According to ML-r2SCAN+U, Mn2ZrSnO6 (R3) (at 300 K) has a kL (no isotope scattering) of 6.8 W/(m·K). According to ML-r2SCAN+rVV10, trigonal WMo₃S₂Se₆ (P3m1, no. 156) (absolute temperature 300 K) has a kL (no isotope scattering) of 50 W/(m·K). At the ML-r2SCAN meta-GGA level, triclinic Ra₂CaCu₂HgO₆ (P-1, no. 2) (absolute temperature 300 K) shows a kL (no isotope scattering) of 2.50 W/(m·K). According to ML-r2SCAN+rVV10, AgAl3P2Se2 (P-4m2) (at 300 K) has a kL (no isotope scattering) of 2.73 W/(m·K). According to ML-r2SCAN meta-GGA, hexagonal Ba₂CO₄ (P6₃/mmc, no. 194) has an average lattice thermal conductivity κL at room temperature without isotope scattering (Boltzmann transport equation, r2SCAN) of 1.38 W/(m·K). According to ML-r2SCAN meta-GGA, La2WO6 (P-3) (at 300 K) has a kL (no isotope scattering) of 2.32 W/(m·K). At the ML-r2SCAN+rVV10 level, rhombohedral Si₃TeSe₈ (R-3m, no. 166) (absolute temperature 300 K) shows a kL (no isotope scattering) of 5.7 W/(m·K). At the ML-r2SCAN meta-GGA level, tetragonal ZnMgS₂ (I-42d, no. 122) (absolute temperature 300 K) shows a kL (no isotope scattering) of 15.6 W/(m·K). At the ML-r2SCAN meta-GGA level, tetragonal palladium dioxide (I4₁/a, no. 88) shows an average lattice thermal conductivity κL at room temperature without isotope scattering (Boltzmann transport equation, r2SCAN) of 68 W/(m·K). At the ML-r2SCAN meta-GGA level, trigonal B₂CN₂ (P3m1, no. 156) shows an average lattice thermal conductivity κL at room temperature without isotope scattering (Boltzmann transport equation, r2SCAN) of 323 W/(m·K). According to ML-r2SCAN meta-GGA, rhombohedral Ag₆Cd₃Sb₄Te₉S₃ (R3, no. 146) has an average lattice thermal conductivity κL at room temperature without isotope scattering (Boltzmann transport equation, r2SCAN) of 0.42 W/(m·K). According to ML-r2SCAN meta-GGA, hexagonal CaSc₉ZrSe₁₅(LuSe₃) (P6₃/m, no. 176) has an average lattice thermal conductivity κL at room temperature without isotope scattering (Boltzmann transport equation, r2SCAN) of 1.07 W/(m·K). At the ML-r2SCAN meta-GGA level, trigonal Na₂Mg(PO₄)F (P3m1, no. 156) (absolute temperature 300 K) shows a kL (no isotope scattering) of 2.67 W/(m·K). According to ML-r2SCAN+rVV10, monoclinic Cr₁₄Ga₈SiO₃₅ (P2₁/c, no. 14) has an average lattice thermal conductivity κL at room temperature without isotope scattering (Boltzmann transport equation, r2SCAN) of 20.0 W/(m·K). According to ML-r2SCAN+rVV10, HgZnSe2 (P3m1) (at 300 K) has a kL (no isotope scattering) of 1.28 W/(m·K). At the ML-r2SCAN meta-GGA level, orthorhombic CaY₂Po₄ (Pnma, no. 62) (temperature: 300) shows an average lattice thermal conductivity κL at room temperature without isotope scattering (Boltzmann transport equation, r2SCAN) of 1.14 W/(m·K).